# Machine-learning estimates for known or invented materials (not simulated directly)

ML-r²SCAN+U run on Co3Rb4F10 [No. 2], evaluated at temperature T = 300 K finished: median mean free path of heat carriers = 9.6 nm
ML-r²SCAN+rVV10 run on Na6Ra3GeP8 [No. 87], evaluated at temperature T = 300 K finished: median mean free path of heat carriers = 28.3 nm